These calculated values have been blurred a little, so none is exact

HfO2 [Pca21], P migration by the interstitial mechanism, polar orthorhombic, charge -1
functional: approximate HSE06
migration barrier (along [1 0 0]): 1.11 eV